Values estimated by a neural network for known or invented materials.

Calculations on a (21̄1̄3)-oriented TlNa₂KF₆ surface in No. 146 with ML-r2SCAN meta-GGA yield an ionization energy of 7.5 eV. Calculations on a (011)-oriented GeO surface in No. 31 with ML-r2SCAN+rVV10 yield an ionization energy of 5.3 eV. Calculations on a (100)-oriented CuK₂AsS₄ surface in No. 70 with ML-r2SCAN meta-GGA yield an ionization energy of 4.6 eV. With ML-r2SCAN+rVV10, we obtain for a (332)-oriented DyAgSe₄ surface in No. 125 (remark: 4f levels left out) an ionization energy of 5.1 eV. With ML-r2SCAN meta-GGA, we obtain for a (100)-oriented π-GdBO₃ surface in No. 15 an ionization energy of 6.0 eV. With ML-r2SCAN+U, we obtain for a (011̄2)-oriented Cr₂Mn₂W₂O₉ surface in No. 165 an ionization energy of 4.8 eV. Calculations on the (001) surface of Li2SrGe in Pmmn with ML-r2SCAN meta-GGA yield an ionization energy of 2.2 eV. With ML-r2SCAN meta-GGA, we obtain for a (112̄0)-oriented MgNaF₃ surface in No. 161 an ionization energy of 8.6 eV. With ML-r2SCAN meta-GGA, we obtain for the (100) surface of Ca2Bi2O5 in Pnma an ionization energy of 5.2 eV. Calculations on a (110)-oriented In₂ZnP₂Te surface in No. 31 with ML-r2SCAN meta-GGA yield an ionization energy of 5.4 eV. Calculations on the (10-1) surface of C6Se2Cl12 in P21/c with ML-r2SCAN+rVV10 yield an ionization energy of 6.6 eV. Calculations on the (013) surface of NaHgF3 in Pnma with ML-r2SCAN meta-GGA yield an ionization energy of 7.2 eV.